1. ScB12/AlN (0001) Schottky junction: ML-r²SCAN interface energy per unit area 1.65 J/m²
2. Au2Bi/CdTe (001) Schottky junction: ML-r²SCAN interface energy per unit area 0.37 J/m²
3. Lu/N-terminated diamond (100) Schottky junction: ML-r²SCAN interface energy per unit area -0.20 J/m²
4. Zr3In on AlN(0001): ML-r²SCAN interface energy per unit area 1.08 J/m²
5. TiSe/In2AsP (001) Schottky junction: ML-r²SCAN interface energy per unit area 0.55 J/m²
6. V3Sb on ZnO(0001): ML-r²SCAN interface energy per unit area -0.89 J/m²
7. Hf2Pd on ZnTe(001): ML-r²SCAN interface energy per unit area 0.49 J/m²
8. V3Pd on InGaP2(001): ML-r²SCAN interface energy per unit area -0.13 J/m²
9. Sm/ZnO (0001) Schottky junction: ML-r²SCAN interface energy per unit area -7.10 J/m²
10. Zr5Si3 on InGaAs2(001): ML-r²SCAN interface energy per unit area -0.09 J/m²
11. ZrB12/Ga2AsSb (001) Schottky junction: ML-r²SCAN interface energy per unit area 1.42 J/m²
12. RhIn/SiGe (100) Schottky junction: ML-r²SCAN interface energy per unit area 0.25 J/m²
13. Hf3Si2/SiGe (110) Schottky junction: ML-r²SCAN interface energy per unit area 1.05 J/m²
14. Cr3Ge/Ge (100) Schottky junction: ML-r²SCAN interface energy per unit area 1.79 J/m²
15. W/ZnSe (110) Schottky junction: ML-r²SCAN interface energy per unit area 2.14 J/m²
16. VGe2/AlN (10-10) Schottky junction: ML-r²SCAN interface energy per unit area 2.25 J/m²
17. ScPt/Ga2AsP (110) Schottky junction: ML-r²SCAN interface energy per unit area 0.33 J/m²
18. LaRu2 on 3C-SiC(001): ML-r²SCAN interface energy per unit area 0.91 J/m²
19. VRh/In2AsP (001) Schottky junction: ML-r²SCAN interface energy per unit area 0.18 J/m²
20. VPd2/diamond (111) Schottky junction: ML-r²SCAN interface energy per unit area 3.40 J/m²
21. Hf on 3C-SiC(110): ML-r²SCAN interface energy per unit area 0.55 J/m²
22. HfIr3/SiGe (110) Schottky junction: ML-r²SCAN interface energy per unit area 0.15 J/m²
23. Er3Si5/c-BN (110) Schottky junction: ML-r²SCAN interface energy per unit area 2.72 J/m²
24. Sc3In/Si (111) Schottky junction: ML-r²SCAN interface energy per unit area -0.61 J/m²
25. MoNi4/SiGe (110) Schottky junction: ML-r²SCAN interface energy per unit area -0.22 J/m²
26. ZrCr2 on SiGe(110): ML-r²SCAN interface energy per unit area -0.20 J/m²
27. RhGe/AlN (000-1) Schottky junction: ML-r²SCAN interface energy per unit area 2.16 J/m²
28. ScH2/GaSb (100) Schottky junction: ML-r²SCAN interface energy per unit area 0.51 J/m²
29. CuZn/GaP (110) Schottky junction: ML-r²SCAN interface energy per unit area 1.06 J/m²
30. TaPt2 on GaP(110): ML-r²SCAN interface energy per unit area 1.09 J/m²
31. PdBi2 on InAlAs2(110): ML-r²SCAN interface energy per unit area 0.67 J/m²
32. Pb on ZnO(10-10): ML-r²SCAN interface energy per unit area 0.81 J/m²